Estimates for ideal, clean interfaces

Task: estimate the estimated r²SCAN+rVV10 result for I4/mcm Zr2Ni(110) on Fm-3m Th(111).
Answer: ideal work of separation (W_sep) 2.73 J/m^2

Q: What does estimated r²SCAN+rVV10 give for Hf(101̄1) covered by Cu(111)?
A: The ideal work of separation (W_sep) is 3.87 J/m^2.

Task: estimate the estimated r²SCAN+rVV10 result for Fm-3m Cu(111) on Cmcm InI(010) (remark: this method failed a lab check: work of separation).
Answer: ideal work of separation (W_sep) 0.98 J/m^2

Task: estimate the estimated r²SCAN+rVV10 result for YMg(110) covered by Pd₄Se(100).
Answer: ideal work of separation (W_sep) 4.1 J/m^2